Values estimated by a neural network for materials that may not exist (not simulated directly).

Al8As7P (F-43m) / ML-r2SCAN meta-GGA / electronic permittivity 8.1
Ca4YO(BO3)3 (#8) / ML-r2SCAN meta-GGA / predicted band gap 5.12 eV
Al16ZnGa3Cu3Pt (#44) / ML-r2SCAN meta-GGA / bulk modulus 96 GPa
Ca3La9Ta3Rh24Au (#160) / ML-r2SCAN meta-GGA / resistivity at 300 K 50 μΩ cm
CaAs2Al6 (#141) / ML-r²SCAN, quasi-harmonic to first order / mean linear thermal expansion at 300 K by r2SCAN 16.1 10⁻⁶/K
TcNi15Ge31Si16O (#1) / ML-r2SCAN meta-GGA / shear modulus 64 GPa
amorphous Si0.23Se0.77 / ML-r2SCAN meta-GGA (remark: a learned potential made the glass) / static dielectric constant 6.19
CuAlSnS4 (#74), at T = 300 K / ML-r2SCAN meta-GGA / isotopically pure lattice thermal conductivity 6.2 W/(m K)
VZn3 on 6H-SiC(000-1) / ML-r²SCAN with HSE06 band edges (remark: this method failed a lab check) / electron barrier 1.46 eV
ordered K1.5Rb0.5BiGe (#5), temperature: 300 / ML-r²SCAN+rVV10 / mean lattice thermal conductivity with one isotope of each element at 300 K by the Boltzmann equation in r2SCAN 0.312 W/(m K)
Bi3Lu on amorphous Al2O3 / ML-r2SCAN meta-GGA (remark: a learned potential made the glass) / unrelaxed work of separation 0.97 J/m²
Na2MnF4 (#55) / ML-r²SCAN+U / shear modulus 26.3 GPa